Predictions of a model fitted to DFT for materials that may not exist (not calculations).

- Ni(111)–ZnF2(110) (rutile type) interface: ML-r2SCAN+rVV10 (remark: this method failed a lab check) interface separation energy 0.81 J/m²
- Pb(001) on SrF2(110) (fluorite structure): ML-r2SCAN+rVV10 (remark: this method failed a lab check) interface separation energy 0.28 J/m²
- Os(0001) on Si-ended W5Si3(110) (W5Si3 structure): ML-r2SCAN+rVV10 (remark: this method failed a lab check) interface separation energy 4.40 J/m²
- Ta(110)–Mo2N(001) (anti-anatase type) interface: ML-r2SCAN+rVV10 (remark: this method failed a lab check) interface separation energy 4.51 J/m²
- Bi(0001)–ZrO2(110) (polar orthorhombic hafnia structure) interface: ML-r2SCAN+rVV10 (remark: this method failed a lab check) interface separation energy 0.52 J/m²
- CuAu(101)–ThO2(111) (fluorite type) interface: ML-r2SCAN+rVV10 (remark: this method failed a lab check) interface separation energy 0.89 J/m²
- Fe(110)–NiSi(210) (MnP type) interface: ML-r2SCAN+rVV10 (remark: this method failed a lab check) interface separation energy 3.80 J/m²
- AgMg(110)–C-terminated MoC(0001) (tungsten carbide type) interface: ML-r2SCAN+rVV10 (remark: this method failed a lab check) interface separation energy 3.76 J/m²
- Cr(110)–NaCl(001) (rock salt type) interface: ML-r2SCAN+rVV10 (remark: this method failed a lab check) interface separation energy 0.45 J/m²
- Ti(0001) on Nb2C(01−11) (anti-CdI2 structure): ML-r2SCAN+rVV10 (remark: this method failed a lab check) interface separation energy 4.54 J/m²
- CuAu(101)–TaSi2(0001) (C40 type) interface: ML-r2SCAN+rVV10 (remark: this method failed a lab check) interface separation energy 3.04 J/m²
- AgMg(110)–Al2O3(11−20) (corundum structure) interface: ML-r2SCAN+rVV10 (remark: this method failed a lab check) interface separation energy 1.29 J/m²